Surrogate-model predictions

{"formula": "TeO2(101) (P41212) covered by VN(100) (Fm-3m)", "xc": "surrogate r²SCAN+rVV10", "remark": "this method failed a lab check: work of separation", "work of separation [J/m²]": 0.8}
{"formula": "Al2O3(100) (C2/m) covered by CoAsS(100) (Pca21)", "xc": "surrogate r²SCAN+rVV10", "work of separation [J/m²]": 0.48}
{"formula": "BaCu2S2(100) (Pnma) covered by InS(101) (Pnnm)", "xc": "surrogate r²SCAN+rVV10", "work of separation [J/m²]": 0.97}
{"formula": "YI3(0001) (R-3) covered by Nb3Te(111) (Pm-3n)", "xc": "surrogate r²SCAN+rVV10", "remark": "this method failed a lab check: work of separation", "work of separation [J/m²]": 0.78}
{"formula": "Hf(0001)/Si3N4(10−10) (β-silicon nitride structure)", "xc": "surrogate r²SCAN+rVV10", "remark": "this method failed its lab check", "work of separation [J/m²]": 3.27}
{"formula": "CuGaTe2(110) (I-42d) covered by ZnSb(010) (Pbca)", "xc": "surrogate r²SCAN+rVV10", "work of separation [J/m²]": 0.59}
{"formula": "Ag(001)/ReB2(11−20) (rhenium diboride type)", "xc": "surrogate r²SCAN+rVV10", "remark": "this method has passed no lab check, and failed one on pairs that react", "work of separation [J/m²]": 2.76}
{"formula": "Ba2ZrO4(001) (I4/mmm) covered by LuS(100) (Fm-3m)", "xc": "surrogate r²SCAN+rVV10", "remark": "this method failed a lab check: work of separation", "work of separation [J/m²]": 0.64}